Estimates, from a fitted model

Columns: ML-estimated dielectric constant ε_∞; ML-estimated fusion temperature [K]
In$_2$BeO$_4$, 3.77 2098
TlBr$_3$, 4.88 427
Dy$_2$NiO$_4$, 4.46 2238
FK$_{0.06}$Li$_{0.94}$, 1.90 1029
Cu$_3$IrO$_5$, 7.9 1331
Ba$_2$Ni$_2$Bi$_{12}$O$_{22}$ [#166], 5.9 1251
Zn0.57Mg0.43As2, 9.7 975
Dy3MgV3Sb2O18, 3.90 1613
KBr3, 3.58 464
ordered Ga$_{0.8}$In$_{0.2}$Sb, 14.8 893
InAs$_{0.98}$Bi$_{0.02}$, 12.6 1126
Al$_{0.92}$In$_{0.08}$N, 4.31 2417
Se$_{0.4}$S$_{0.6}$, 5.8 396
NaNbGeS$_5$, 6.8 1027
IF$_3$, 2.93 355
Bi$_{0.8}$Y$_{0.2}$VO$_4$ [#141], 5.2 1375
SnSe6As2 [R3], 10.7 710
CsP$_3$, 5.1 838
In$_2$BN$_3$, 5.7 1626
KCl0.8F0.2, 2.16 1001
Co$_2$O$_3$, 8.2 1777
Mg$_{0.9}$Eu$_{0.1}$Se, 5.4 1666
Ca$_2$C, 8.4 1564
H2Cu, 6.5 599
LuFeSn$_3$Te$_9$O$_{27}$, 4.17 1107
V$_2$GaO$_4$, 5.2 1975
CsBr$_3$, 3.43 516
TbSc$_{0.75}$In$_{0.25}$O$_3$, 4.12 2224
Fe$_2$Ir$_3$O$_8$ [#186], 7.7 1588
ordered Cs$_2$Al$_{0.5}$In$_{1.5}$SiS$_6$, 4.07 1097
Y$_2$CuMnO$_6$, 5.7 1813